Estimates, from a fitted model

compound | ML-estimated cell parameter c [Å]
tetragonal AgCeTe₂ (P4/nmm), 9.45
hexagonal VNa₃F₈ (P6₃mc), 8.01
tetragonal CeSi₀.₂₆Ge₁.₇₄Cu₂ (I4/mmm), 10.63
tetragonal BaRbSb (P4/nmm), 8.87
Na3TbP2 (P-3m1), 8.21
Ti0.962Al0.916Si0.1W0.022 (P4/mmm), 10.50
tetragonal AuI₀.₀₈OF₀.₉₂ (P4/nmm), 7.82
tetragonal GaCaLiP₂ (I4/mmm), 9.01
hexagonal CuBaSb (P6₃/mmc), 9.29
Rb3Ca3GaP4 (P63mc), 8.12
rhombohedral YRbO₂ (R3̄m), 20.54
hexagonal CaSi₄Rh₆ (P6̄m2), 3.808
hexagonal AlHoLiSe₆ (P6₃22), 8.43
rhombohedral ordered KMg₀.₇₅Cd₀.₂₅F₃ (R3̄m), 19.99
SrCdSi (P63/mmc), 7.91
trigonal TiLi₂N₂ (P3̄m1), 6.03
tetragonal Sn₂Co₂Sm (I4/mmm), 11.01
rhombohedral Cs₂MgC₁.₉₉Ge₀.₀₁O₆ (R3̄m), 19.50
hexagonal RhAlCe (P6̄2m), 4.081
tetragonal MnTi₈ (I4/mmm), 5.09
tetragonal Ta₂CaNa₂O₇ (I4/mmm), 21.80
tetragonal Bi₂Ni₂Yb (I4/mmm), 10.72
hexagonal ErRb₃Si₂O₇ (P6₃/mcm), 13.37
tetragonal AlGe₂C₅ (I4/mcm), 11.78
hexagonal CaSiIn (P6₃/mmc), 7.77
tetragonal MgH₀.₉₄Cl₀.₀₆F (P4₂/mnm), 5.10
PrIn2Pd2 (I4/mmm), 8.97
hexagonal PbNiZr (P6̄2m), 7.13
rhombohedral silver hexafluoroarsenate(V) (AgAsF₆) (R3̄), 12.96
Mg0.2475Mn0.7425Cu1.02As0.99 (P4/nmm), 7.01
tetragonal CeTe₁.₉₂Rh₀.₀₃ (P4/nmm), 9.81
tetragonal PrO₀.₆₂F₀.₃₈BiS₂ (P4/nmm), 13.49